Surrogate-model predictions

* P42/mnm IrO2(110) on Fd-3m ZnAl2S4(100): ML-estimated r2SCAN+rVV10 (remark: this method failed a lab check: work of separation) work of interfacial separation 1.8 J/m^2
* P-3m1 Sc2C(0001) on R-3m PtTe(0001): ML-estimated r2SCAN+rVV10 work of interfacial separation 2.2 J/m^2
* hexagonal ScB₂(101̄1) grown on rhombohedral RbLaO₂(101̄4): ML-estimated r2SCAN+rVV10 (remark: this method failed a lab check: work of separation) work of interfacial separation 0.8 J/m^2
* cubic FeCo(110) grown on cubic ZnGa₂O₄(110): ML-estimated r2SCAN+rVV10 (remark: this method failed a lab check: work of separation) work of interfacial separation 1.9 J/m^2
* cubic LaS(100) grown on orthorhombic Ba₂ZnAs₂(010): ML-estimated r2SCAN+rVV10 (remark: this method failed a lab check: work of separation) work of interfacial separation 0.6 J/m^2
* NiAs-type RhTe(101̄0) grown on cubic RbGeI₃(100): ML-estimated r2SCAN+rVV10 (remark: this method failed a lab check: work of separation) work of interfacial separation 0.3 J/m^2
* cubic CsAu(110) grown on orthorhombic Ag₂SeO₄(011): ML-estimated r2SCAN+rVV10 work of interfacial separation 0.9 J/m^2
* I4/mmm Sr2TiO4(001) on Fm-3m YN(100): ML-estimated r2SCAN+rVV10 work of interfacial separation 0.6 J/m^2
* pyrite-type PdAs₂(100) grown on cubic TiNiSn(100): ML-estimated r2SCAN+rVV10 (remark: this method failed a lab check: work of separation) work of interfacial separation 2.6 J/m^2
* orthorhombic RuB₂(110) grown on orthorhombic RuAs₂(001): ML-estimated r2SCAN+rVV10 (remark: this method failed a lab check: work of separation) work of interfacial separation 3 J/m^2
* monoclinic YTaO₄(001) grown on cubic NbRuSb(110): ML-estimated r2SCAN+rVV10 work of interfacial separation 1.3 J/m^2
* Ta(110)/Ta₂B(101) (CuAl2 structure) interface: ML-estimated r2SCAN+rVV10 (remark: this method has passed no lab check, and failed one on pairs that react) work of separation (WoS) 4.8 J/m^2
* monoclinic CuAl(001) grown on kesterite Cu₂ZnGeTe₄(001): ML-estimated r2SCAN+rVV10 (remark: this method failed a lab check: work of separation) work of interfacial separation 1.6 J/m^2
* P-421c Pd4S(100) on Pm-3m HfRu(110): ML-estimated r2SCAN+rVV10 work of interfacial separation 4.4 J/m^2
* P4/mmm FePt(101) on R-3 MgPSe3(0001): ML-estimated r2SCAN+rVV10 (remark: this method failed a lab check: work of separation) work of interfacial separation 1.1 J/m^2
* TiN(001) on Li-ended LiAlO2(101) (γ-LiAlO2 structure): ML-estimated r2SCAN+rVV10 (remark: this method failed a lab check: a work of adhesion's change between two substrates) work of separation (WoS) 0.7 J/m^2